Compound; Symmetry; Method; Result
BaCo3(ZrO3)4; P4_32_12, no. 96; ML-r²SCAN+U; m_h* 15 m₀
Hf2V5Se2O16; Cmcm, no. 63; ML-r²SCAN+U; m_h* 13 m₀
NaSiO6; C2/m, no. 12; ML-r²SCAN+rVV10; m_h* 6 m₀
KSc2AlCd2Te7; P1, no. 1; ML-r²SCAN+rVV10; m_h* 0.7 m₀
K2UTiO6; Fm-3m, no. 225; ML-r2SCAN; m_h* 1.9 m₀
Rh2S2IBr; Cm; ML-r²SCAN+rVV10; m_h* 1.4 m₀
BaCa3Mn2O8; P4mm, no. 99; ML-r²SCAN+U; m_h* 2.1 m₀
Cs12Y2TlGaBi2Sb6; Cm; ML-r2SCAN; m_h* 2.1 m₀
V2I3Br3; P-62m; ML-r²SCAN+rVV10; m_h* 2.2 m₀
Sr3Nb6Si4O26; P-62m, no. 189; ML-r2SCAN; m_h* 7 m₀
HgMg3Te4; P-43m; ML-HSE06 with spin-orbit coupling where it matters, averaged at 300 K, over all directions; ⟨m_h*⟩ (HSE06) 0.8 m₀
Zn2Ga4As2S13; I4/mmm; ML-r²SCAN+rVV10; m_h* 1.6 m₀
C10H16N6NiO6; P2_1/c, no. 14; ML-r²SCAN+rVV10; m_h* 9 m₀
Ga4Cu3AgI8Br8; C2, no. 5; ML-r²SCAN+rVV10; m_h* 5 m₀
Cs2CuGeCl6; I4/mmm, no. 139; ML-r²SCAN+rVV10; m_h* 0.4 m₀
SrY2Br6·8H2O; P21212; ML-r²SCAN+rVV10; m_h* 4 m₀
NdScPaSnSbO9; P-31c, no. 163; ML-r2SCAN; m_h* 2.2 m₀
Zn2S(SH)2; P-3m1, no. 164; ML-r²SCAN+rVV10; m_h* 1.0 m₀
Be8Cd12Se15S3O2; P2_1/m, no. 11; ML-r2SCAN; m_h* 1.0 m₀
C7H5O2Cl; P-1, no. 2; ML-r²SCAN+rVV10; m_h* 6 m₀
SrSO4; P21/c; ML-r2SCAN; m_h* 9 m₀
BaMg14MnO16; Pmmm; ML-r²SCAN+U; m_h* 7 m₀
La2TiGePb2O9; Pmn21; ML-r2SCAN; m_h* 1.9 m₀
Rb2NaTlCl6; P2_1/c, no. 14; ML-r²SCAN+rVV10; m_h* 8 m₀
TlPa(BO3)2; C2/c, no. 15; ML-r2SCAN; m_h* 2.7 m₀
Y2Ti3Sn2O11; P-1, no. 2; ML-r²SCAN+rVV10; m_h* 1.5 m₀
BePt2S3; Aem2, no. 39; ML-r²SCAN+rVV10; m_h* 0.7 m₀
InGaMoO6; P-31c, no. 163; ML-r2SCAN; m_h* 3.2 m₀
La3InO6; Cmc2_1, no. 36; ML-r2SCAN; m_h* 4 m₀
Ba2HfZrAl2Co2O12; P-1, no. 2; ML-r²SCAN, averaged at 300 K, over all directions; ⟨m_h*⟩ 8 m₀
Mg3TeSe2; Cmc2_1, no. 36; ML-r2SCAN; m_h* 1.4 m₀
Mn2CrSbO6; R3, no. 146; ML-r²SCAN+U; m_h* 6 m₀